Compound & Method & Remark & Schottky barrier height for electrons [eV] \\
\hline
PtIn2 on ZnO(10-10) & ML-r2SCAN with HSE06 band edges & this method failed a lab check & 0.08 \\
Ta2Ni on Ge(110) & ML-r2SCAN with HSE06 band edges & this method failed a lab check & 0.56 \\
c-BN (001)–Sc$_2$Pt interface & ML-r2SCAN with HSE06 band edges & this method failed a lab check & 3.42 \\
GaN (10-10)–CuTe interface & ML-r2SCAN with HSE06 band edges & this method failed a lab check & 1.34 \\
Si (111)–Pd$_2$As interface & ML-r2SCAN with HSE06 band edges & this method failed a lab check & 0.61 \\
AlGaN$_2$ (10-10)–VCoSi interface & ML-r2SCAN with HSE06 band edges & this method failed a lab check & 1.68 \\
4H-SiC (0001)–TiB interface & ML-r2SCAN with HSE06 band edges & this method failed a lab check & 1.00 \\
3C-SiC (110)–V interface & ML-r2SCAN with HSE06 band edges & this method failed a lab check & 0.27 \\
Y2In on α-Ga2O3(0001) & ML-r2SCAN with HSE06 band edges & this method failed a lab check & -0.02 \\
β-Ga$_2$O$_3$ (010)–Ta$_2$Ni interface & ML-r2SCAN with HSE06 band edges & this method failed a lab check & 0.20 \\
GaN (0001)–Cr$_3$Si interface & ML-r2SCAN with HSE06 band edges & this method failed a lab check & 0.74 \\
AlAs (001)–WRh$_3$ interface & ML-r2SCAN with HSE06 band edges & this method failed a lab check & 0.95 \\
PtPb4 on Si(001) & ML-r2SCAN with HSE06 band edges & this method failed a lab check & 0.65 \\
CuZn on BP(110) & ML-r2SCAN with HSE06 band edges & this method failed a lab check & 1.40 \\
NiP on Si(111), with segregated P & ML-r2SCAN with HSE06 band edges & this method failed a lab check & 0.34 \\
InAs (001)–VGe$_2$ interface & ML-r2SCAN with HSE06 band edges & this method failed a lab check & -0.41 \\